Predictions of a model fitted to DFT (not calculations)

| Compound | Space group | System | Theory | Remark | Ionization potential [eV] |
|---|---|---|---|---|---|
| (112) Sr₃PdPb₂O₆ surface | Cmcm | - | ML-r²SCAN | - | 3.63 |
| (201) Ba₆Sc₃₀Sb₂AsN₃₅ surface | P1 | - | ML-r²SCAN | - | 2.92 |
| (112) Li₂SrTe₂ surface | I4/mmm | - | ML-r²SCAN | - | 4.80 |
| (001) BaW₂O₆ surface | C2/m | - | ML-r2SCAN+U+rVV10 | - | 2.36 |
| (131) Zn₂Be₃N₃F surface | Cmce | - | ML-r²SCAN | - | 5.04 |
| (0001) LuSbSe₃ surface | R3̄ | - | ML-r2SCAN+rVV10 | - | 5.85 |
| Ca2Bi2O5 | Pnma | (001) surface | ML-r²SCAN | - | 4.92 |
| (001) SrZn₂N₂ surface | I4₁/amd | - | ML-r²SCAN | - | 3.28 |
| (310) Cu₃O₄ surface | P4/m | - | ML-r2SCAN+U+rVV10 | - | 6.32 |
| Sr12CoO20 | Cm | (001) surface | ML-r2SCAN+rVV10 | - | 4.02 |
| (100) CaLa₂Ni₂ThO₈ surface | P4/mmm | - | ML-r²SCAN | - | 4.77 |
| (011) LaNa₂O₄ surface | C2/m | - | ML-r²SCAN | - | 3.84 |
| (0001) Zn₂CdS₃ surface | P3̄m1 | - | ML-r²SCAN | - | 6.21 |
| (001) CsTlWS₄ surface | P2₁/m | - | ML-r²SCAN | - | 5.45 |
| (001) C₁₈H₁₃NO₂ surface | P1̄ | - | ML-r²SCAN | - | 5.21 |
| radium sulfide (RaS) | P6₃mc | (101̄0) surface | ML-r²SCAN | - | 4.00 |
| (130) LiInGe₂N₄ surface | Pmn2₁ | - | ML-r²SCAN | - | 5.27 |
| (110) CuGa₂F₇ surface | C2/c | - | ML-r²SCAN | - | 6.17 |
| (130) SrCa₃Be₄V₂O₁₃ surface | Cmce | - | ML-r²SCAN | - | 5.76 |
| (110) AcBiO₂Se surface | Cmcm | - | ML-r2SCAN+rVV10 | - | 4.66 |
| LiLaSiO4 | P21/c | (001) surface | ML-r2SCAN+rVV10 | - | 6.21 |
| (110) Ca₂Sb₄PbO₉ surface | C2 | - | ML-r²SCAN | - | 5.44 |
| K4CuGeTe4 | I222 | (010) surface | ML-r²SCAN | - | 3.40 |
| (0001) Sr₂Nd₂O₅ surface | R3̄m | - | ML-r²SCAN | 4f levels left out | 5.80 |